According to ML-r2SCAN+U, a neutral O-site vacancy in Nd4Ni3O10 (neodymium nickel oxide) (Cmce, #64) (under oxygen-rich conditions) has a formation energy without structural relaxation of 3.22 eV.